Crystal, Space group, Case, Method, Valence band maximum below the vacuum level [eV]
Ca4S5Zn(010) slab, #71, from the bulk band edges, ML-r²SCAN, 4.98
ordered Mn4Cd0.5Hg0.5Se2.5S2.5(210) slab, #82, from the bulk band edges, ML-r2SCAN+rVV10, 6.04
BaF12Hg3Sn2Te2(001) slab, #2, from the bulk band edges, ML-r2SCAN+rVV10, 6.61
CaFNaO10Si4Sr(010) slab, #2, from the bulk band edges, ML-r²SCAN, 6.97